Q: What does ML-r2SCAN+rVV10 give for the (100) surface of CsY(NH2)4 (space group C2/c)?
A: The surface energy is 0.16 J m-2.